Machine-learning estimates, not calculations

## PtP2(100)/BaMoO4(001) interface
ML-estimated r2SCAN+rVV10 results
work of separation: 0.83 J m⁻²

## Pm-3m PrMg(100) on R-3m NaInS2(10-14)
ML-estimated r2SCAN+rVV10 results
remark: this method failed a lab check: work of separation
work of separation: 1.87 J m⁻²

## TaB(010)/RbI(110) interface
ML-estimated r2SCAN+rVV10 results
remark: this method failed a lab check: work of separation
work of separation: 0.58 J m⁻²

## Sr2B2O5(001)/AlSb(110) interface
ML-estimated r2SCAN+rVV10 results
work of separation: 0.68 J m⁻²

## Fdd2 Y3Ge5(010) on P63/mmc TiSe(10-10)
ML-estimated r2SCAN+rVV10 results
work of separation: 1.13 J m⁻²

## LaNi2(100)/Ag(100) interface
ML-estimated r2SCAN+rVV10 results
work of separation: 2.14 J m⁻²

## SrF2(110)/KN3(112) interface
ML-estimated r2SCAN+rVV10 results
work of separation: 0.61 J m⁻²

## Cu2CdSnTe4(001)/LaOF(001) interface
ML-estimated r2SCAN+rVV10 results
work of separation: 0.34 J m⁻²

## V3Ge(110)/SnSe(100) [Pnma] interface
ML-estimated r2SCAN+rVV10 results
remark: this method failed a lab check: work of separation
work of separation: 2.48 J m⁻²

## V(100)/BeO(10-10) interface
ML-estimated r2SCAN+rVV10 results
remark: this method failed a lab check: work of separation
work of separation: 1.22 J m⁻²

## Bi4Si3O12(110)/K2S(110) interface
ML-estimated r2SCAN+rVV10 results
work of separation: 0.95 J m⁻²

## LaPt2(110)/NdMg2(110) interface
ML-estimated r2SCAN+rVV10 results
work of separation: 2.67 J m⁻²

## hexagonal GaN(10-10)/Er2O2Se(0001) interface
ML-estimated r2SCAN+rVV10 results
work of separation: 1.37 J m⁻²

## TiGa3(001)/Gd2BiO2(001) interface
ML-estimated r2SCAN+rVV10 results
work of separation: 2.72 J m⁻²

## V3S(110)/TaP(001) interface
ML-estimated r2SCAN+rVV10 results
work of separation: 4.03 J m⁻²

## monoclinic MoTe2(001)/TaSi2(0001) interface
ML-estimated r2SCAN+rVV10 results
work of separation: 1.1 J m⁻²